Values estimated by a neural network for materials that may not exist (not simulated directly)

Task: estimate the ML-r2SCAN with HSE06 band edges result for a manganese dopant on an aluminum site (Mn$_{Al}$) in orthorhombic AlLa$_3$O$_6$ [Cmc2$_1$] (remark: further charges may be stable).
Answer: (+/0) thermodynamic transition level above the valence band edge 2.29 eV

Task: estimate the ML-r2SCAN result for trigonal PdCuAsO$_6$ [P$\bar{3}$1c].
Answer: enthalpy of formation -0.73 eV per atom

Task: estimate the ML-r2SCAN+rVV10 with HSE06 band edges result for Cd(0001) on CdF2(111) (fluorite structure).
Answer: electron Schottky barrier 0.19 eV

Q: What does ML-r2SCAN give for orthorhombic Mg$_2$FeTi$_3$ [Fmm2]?
A: The predicted energy gap is 0.00 eV.

Q: What does ML-r2SCAN+rVV10 with HSE06 band edges give for a tetragonal BaO$_2$ (110)/tetragonal SnO$_2$ (110) stack, lattice match 3?
A: The hole barrier from the film into the substrate is 2.31 eV.

Task: estimate the ML-r2SCAN with hybrid band edges result for the interface between Sm$_{0.7}$Zr$_{0.3}$O$_{1.3}$ and GaN (remark: a learned potential made the glass; this method failed a lab check; 4f levels left out).
Answer: electron tunneling barrier 1.26 eV

Q: What does ML-r2SCAN give for a-Sn$_{0.44}$Si$_{0.32}$Te$_{0.24}$ (remark: a learned potential made the glass)?
A: The zero-frequency dielectric constant is 25.3.

Q: What does ML-r2SCAN+rVV10 give for hexagonal WMnZn$_2$S$_6$ [P6$_2$22]?
A: The predicted energy gap is 0.09 eV.

Task: estimate the ML-r2SCAN result for trigonal TiLi$_2$N$_2$ [P$\bar{3}$m1].
Answer: bulk modulus K 150 GPa

Q: What does ML-r2SCAN+rVV10 give for the Al-terminated Ti$_2$AlN (0001) (211 MAX structure)/RuAl (110) interface (remark: this method failed a lab check)?
A: The work of separation is 4.11 J/m^2.

Task: estimate the ML-r2SCAN+rVV10 result for tetragonal Y$_{19}$Sb$_3$Te$_{13}$PtS$_2$ [P4/mmm].
Answer: bulk modulus K 68 GPa

Task: estimate the ML-r2SCAN result for an AlPb gate electrode on HfO$_2$ (remark: a learned potential made the glass; this method failed a lab check).
Answer: effective work function of the metal on the dielectric 3.61 eV

Q: What does ML-r2SCAN+rVV10 give for a stack of two NbS$_2$Br$_2$ monolayers (remark: this method failed a lab check)?
A: The work of separation is 0.224 J/m^2.

Q: What does ML-HSE06 on a learned potential's paths give for migration of the cadmium vacancy in tetragonal CdCN$_2$ [I$\bar{4}$2d] (ion charge: 2, path: the easiest)?
A: The diffusion barrier is 0.60 eV.

Q: What does ML-r2SCAN give for amorphous Sn58Al20Zn14Ga8 oxide (remark: a learned potential made the glass)?
A: The zero-frequency dielectric constant is 13.4.

Task: estimate the ML-HSE06 result for a hydrogen interstitial (H$_{i}$) in trigonal HgS [P3$_2$21] (remark: further charges may be stable).
Answer: (+/0) thermodynamic transition level above the valence band edge 1.94 eV